Task: estimate the ML-r2SCAN meta-GGA result for Fe and Ga on each other's sites in K9Al2Ga9Fe6O30 (P21/m) (charge: 0).
Answer: swap energy ΔE_swap for two nearby atoms 0.58 eV

Q: What does ML-HSE06 hybrid DFT give for the (112) surface of BaGaF5 (P212121) (from the bulk band edges)?
A: The valence band maximum below the vacuum level is 10.51 eV.

Q: What does ML-r2SCAN meta-GGA give for a (110)-oriented surface of potassium hexafluorotitanate(IV) (P4_2/mnm) (from the bulk band edges)?
A: The valence band maximum below the vacuum level is 8.93 eV.

Task: estimate the ML-HSE06 hybrid DFT result for Zn2HfTiN4 (P3m1).
Answer: high-frequency dielectric constant 8.02